Estimates, from a fitted model

For each compound: ML-estimated average atomic volume [Å^3]; ML-estimated modulus of compression [GPa]
Cs3ScMn3I12: 42.1, 11.9
CdSiAg₂Te₄: 30.3, 42.0
Ag2Ni2Ir3O9: 11.41, 183
Ga₂RhC₄I₇O₄: 29.8, 10.6
TcSb: 18.65, 121
Pcca TaAuF8: 14.68, 17.1
HgAsH₉C₄Br₂: 13.53, 10.6
EuIn4Ge: 26.1, 43.6
DyCuGe: 18.80, 93
Na6HgC2SIN: 22.0, 25.5
CoCuF₆: 11.91, 27.2
Gd₄Sc₆O₁₅: 12.58, 170
Sr₂Y₃Si₂O₈F₅: 13.29, 100
EuTiNbO₆: 12.20, 160
CsLuCdSe₃: 30.6, 24.9
LuMgCu: 20.7, 65
MnBiSe2Br: 25.9, 35.0
HfSnCa: 25.8, 60
Yb₆GdMnPdAu₃: 25.5, 55
Dy4Bi3: 28.7, 65
MnVH₃CO₄: 10.39, 54
Cs₅AgPt₂Cl₁₄: 29.8, 13.5
Sr₃Yb₄O₉: 14.79, 120
Rb4ZrNa2Ge4O13: 16.23, 55
O21Gd13F4N3: 13.63, 134
AgH8C5N2Cl2: 11.41, 12.4
MgMn₂La₄: 28.9, 33.1
H4BaC4O4: 11.08, 21.7
Ca5MnSi2ReO13: 12.70, 110
monoclinic Rb₂NdF₆ (C2/c): 17.73, 31.6
Sm2(SN2)3: 16.42, 52
K₂Ga₂P₃: 24.9, 37.6